* a-Sc<sub>69</sub>Hf<sub>31</sub>: ML-r²SCAN (remark: a learned potential made the glass; the modulus is about 15% above a fully relaxed glass's) Young's modulus 59 GPa
* non-crystalline S<sub>69</sub>Te<sub>26</sub>As<sub>5</sub>: ML-r2SCAN+rVV10 (remark: a learned potential made the glass) Young's modulus 13.3 GPa
* non-crystalline SiO<sub>2</sub>-TiO<sub>2</sub> (molar ratio 59:41): ML-r2SCAN+rVV10 (remark: a learned potential made the glass) Young's modulus 67 GPa
* amorphous As45Sb13In21S21: ML-r2SCAN+rVV10 (remark: a learned potential made the glass) Young's modulus 39.3 GPa
* amorphous Y58Si42 oxynitride with 35% N: ML-r2SCAN+rVV10 (remark: a learned potential made the glass) Young's modulus 117 GPa
* a-Co<sub>62</sub>Ni<sub>27</sub>P<sub>11</sub>: ML-r²SCAN (remark: a learned potential made the glass; the modulus is about 15% above a fully relaxed glass's) Young's modulus 146 GPa
* a-Fe<sub>48</sub>B<sub>31</sub>Y<sub>21</sub>: ML-r²SCAN (remark: a learned potential made the glass; the modulus is about 15% above a fully relaxed glass's) Young's modulus 113 GPa
* non-crystalline La<sub>2</sub>O<sub>3</sub>-ZrO<sub>2</sub> (molar ratio 44.9:55.1): ML-r2SCAN+rVV10 (remark: a learned potential made the glass) Young's modulus 96 GPa
* amorphous Ti48Ta40Ga9Nb3 oxide: ML-r2SCAN+rVV10 (remark: a learned potential made the glass) Young's modulus 101 GPa
* amorphous As28Nb16Se28Te28: ML-r2SCAN+rVV10 (remark: a learned potential made the glass) Young's modulus 23.5 GPa
* non-crystalline ZrO<sub>2</sub>-Bi<sub>2</sub>O<sub>3</sub>-TeO<sub>2</sub> (molar ratio 70.7:22:7.3): ML-r2SCAN+rVV10 (remark: a learned potential made the glass) Young's modulus 84 GPa
* non-crystalline Si<sub>78</sub>O<sub>15</sub>B<sub>7</sub> (2.589 g/cc): ML-r2SCAN+rVV10 (remark: a learned potential made the glass) Young's modulus 133 GPa
* non-crystalline S<sub>71</sub>Hf<sub>21</sub>Ge<sub>8</sub>: ML-r2SCAN+rVV10 (remark: a learned potential made the glass) Young's modulus 31.6 GPa
* amorphous Al50Y37Hf13 oxide: ML-r2SCAN+rVV10 (remark: a learned potential made the glass) Young's modulus 130 GPa
* amorphous Fe61Zr39 oxide: ML-r2SCAN+rVV10 (remark: a learned potential made the glass) Young's modulus 116 GPa
* non-crystalline Si<sub>0.84</sub>Ti<sub>0.16</sub>O<sub>0.72</sub>N<sub>0.85</sub>: ML-r2SCAN+rVV10 (remark: a learned potential made the glass) Young's modulus 160 GPa
* non-crystalline ZrO<sub>2</sub>-HfO<sub>2</sub>-In<sub>2</sub>O<sub>3</sub>-La<sub>2</sub>O<sub>3</sub> (molar ratio 68.5:19.1:8.4:3.9): ML-r2SCAN+rVV10 (remark: a learned potential made the glass) Young's modulus 130 GPa
* non-crystalline ZrO<sub>2</sub>-La<sub>2</sub>O<sub>3</sub>-TiO<sub>2</sub> (molar ratio 73.2:9.3:17.5): ML-r2SCAN+rVV10 (remark: a learned potential made the glass) Young's modulus 124 GPa
* non-crystalline In<sub>2</sub>O<sub>3</sub>-SiO<sub>2</sub>-ZnO (molar ratio 22.7:45.4:31.9): ML-r2SCAN+rVV10 (remark: a learned potential made the glass) Young's modulus 88 GPa
* non-crystalline S<sub>50</sub>Ge<sub>38</sub>Se<sub>12</sub>: ML-r2SCAN+rVV10 (remark: a learned potential made the glass) Young's modulus 22.1 GPa
* amorphous P60Cu40 oxide: ML-r2SCAN+rVV10 (remark: a learned potential made the glass) Young's modulus 56 GPa
* non-crystalline P<sub>2</sub>O<sub>5</sub>-HfO<sub>2</sub> (molar ratio 37:63): ML-r2SCAN+rVV10 (remark: a learned potential made the glass) Young's modulus 73 GPa
* non-crystalline B<sub>2</sub>O<sub>3</sub>-SiO<sub>2</sub>-P<sub>2</sub>O<sub>5</sub> (molar ratio 54:38.7:7.3): ML-r2SCAN+rVV10 (remark: a learned potential made the glass) Young's modulus 34.8 GPa
* non-crystalline Se<sub>46</sub>Si<sub>46</sub>Te<sub>8</sub>: ML-r2SCAN+rVV10 (remark: a learned potential made the glass) Young's modulus 22.7 GPa
* non-crystalline C<sub>73</sub>Nb<sub>27</sub> (2.283 g/cc): ML-r2SCAN+rVV10 (remark: a learned potential made the glass) Young's modulus 225 GPa
* non-crystalline Bi<sub>2</sub>O<sub>3</sub>-ZrO<sub>2</sub> (molar ratio 44.9:55.1): ML-r2SCAN+rVV10 (remark: a learned potential made the glass) Young's modulus 66 GPa
* non-crystalline Te<sub>66</sub>Sb<sub>26</sub>Ni<sub>8</sub>: ML-r2SCAN+rVV10 (remark: a learned potential made the glass) Young's modulus 22.5 GPa
* a-Fe<sub>68</sub>Ta<sub>15</sub>B<sub>9</sub>Ni<sub>8</sub>: ML-r²SCAN (remark: a learned potential made the glass; the modulus is about 15% above a fully relaxed glass's) Young's modulus 154 GPa
* amorphous Ti51Ta26Hf14Si9 oxide: ML-r2SCAN+rVV10 (remark: a learned potential made the glass) Young's modulus 107 GPa
* a-Fe<sub>50</sub>Ni<sub>24</sub>Ta<sub>18</sub>Cr<sub>8</sub>: ML-r²SCAN (remark: a learned potential made the glass; the modulus is about 15% above a fully relaxed glass's) Young's modulus 141 GPa
* amorphous Co36Fe59Nb5: ML-r²SCAN (remark: a learned potential made the glass; the modulus is about 15% above a fully relaxed glass's) Young's modulus 157 GPa
* non-crystalline Ta<sub>2</sub>O<sub>5</sub>-ZrO<sub>2</sub>-Bi<sub>2</sub>O<sub>3</sub> (molar ratio 34.3:50.7:14.9): ML-r2SCAN+rVV10 (remark: a learned potential made the glass) Young's modulus 94 GPa